Estimated by a model fitted to DFT

{"compound": "trigonal Zr₅Te₆ (101̄1) on cubic SrTl (110)", "method": "estimated r2SCAN+rVV10", "work of separation [J/m²]": 0.82}
{"compound": "P63/mmc Mg(0001) on Pnma CaTiO3(100)", "method": "estimated r2SCAN+rVV10", "remark": "this method failed a lab check: work of separation", "work of separation [J/m²]": 1.02}
{"compound": "orthorhombic SrNbO₃ (101) on hexagonal Ta₂AlC (0001)", "method": "estimated r2SCAN+rVV10", "work of separation [J/m²]": 3.25}
{"compound": "fcc Pd (100) on cubic AlP (110)", "method": "estimated r2SCAN+rVV10", "remark": "this method failed a lab check: work of separation", "work of separation [J/m²]": 3.2}
{"compound": "Fm-3m Rh(111) on Pbcn W2C(010)", "method": "estimated r2SCAN+rVV10", "work of separation [J/m²]": 5.51}
{"compound": "cubic MgAl₂O₄ (111) on rhombohedral CrCl₃ (0001)", "method": "estimated r2SCAN+rVV10", "work of separation [J/m²]": 0.41}
{"compound": "P6/mmm HfB2(10-11) on Pm-3m ScPt(110)", "method": "estimated r2SCAN+rVV10", "work of separation [J/m²]": 2.93}
{"compound": "rock-salt InTe (110) on cubic RbBr (100)", "method": "estimated r2SCAN+rVV10", "remark": "this method failed a lab check: work of separation", "work of separation [J/m²]": 0.22}
{"compound": "hexagonal YCu₅ (0001) on hexagonal WN (101̄0)", "method": "estimated r2SCAN+rVV10", "work of separation [J/m²]": 2.59}
{"compound": "trigonal Pr₂O₂S (011̄1) on orthorhombic BaTiO₃ (100)", "method": "estimated r2SCAN+rVV10", "work of separation [J/m²]": 1.69}
{"compound": "rock-salt ThSe (100) on cubic CoAl (110)", "method": "estimated r2SCAN+rVV10", "work of separation [J/m²]": 2.59}
{"compound": "Ir (001)/C40-structured TaSi₂ (101̄1) stack", "method": "estimated r2SCAN+rVV10", "remark": "this method has passed no lab check, and failed one on pairs that react", "work of separation [J/m²]": 5.15}
{"compound": "R-3 Pd20Te7(11-20) on Fd-3m SrPd2(100)", "method": "estimated r2SCAN+rVV10", "work of separation [J/m²]": 2.25}
{"compound": "Pm-3m ThTe(100) on Pm-3n V3Sn(100)", "method": "estimated r2SCAN+rVV10", "work of separation [J/m²]": 3.31}
{"compound": "I41/a CaWO4(112) on R-3m RbHoO2(10-14)", "method": "estimated r2SCAN+rVV10", "work of separation [J/m²]": 0.87}
{"compound": "cubic Pd₁₃Te₃ (100) on fcc Cu (100)", "method": "estimated r2SCAN+rVV10", "work of separation [J/m²]": 3.03}
{"compound": "rhombohedral PdCoO₂ (0001) on rhombohedral ZnSnF₆ (011̄2)", "method": "estimated r2SCAN+rVV10", "remark": "this method failed a lab check: work of separation", "work of separation [J/m²]": 1}
{"compound": "Pm-3m PrMg(110) on F-43m SiC(110)", "method": "estimated r2SCAN+rVV10", "remark": "this method failed a lab check: work of separation", "work of separation [J/m²]": 3.1}
{"compound": "cubic ScS (100) on cubic HfPdSn (110)", "method": "estimated r2SCAN+rVV10", "remark": "this method failed a lab check: work of separation", "work of separation [J/m²]": 1.56}
{"compound": "orthorhombic Nb₂C (011) on tetragonal Sn (110)", "method": "estimated r2SCAN+rVV10", "work of separation [J/m²]": 2.33}
{"compound": "monoclinic Ba₂Bi₂O₅ (101̄) on cubic GeTe (111)", "method": "estimated r2SCAN+rVV10", "work of separation [J/m²]": 0.88}
{"compound": "TaN (101̄0) (P6̄2m) on α2-Ti₃Al (202̄1)", "method": "estimated r2SCAN+rVV10", "work of separation [J/m²]": 5.25}
{"compound": "Au (001)/MgB-terminated aluminium diboride-structured MgB₂ (101̄4) stack", "method": "estimated r2SCAN+rVV10", "remark": "this method has passed no lab check, and failed one on pairs that react", "work of separation [J/m²]": 2.65}
{"compound": "fcc Co (111) on orthorhombic LaRh (010)", "method": "estimated r2SCAN+rVV10", "work of separation [J/m²]": 2.55}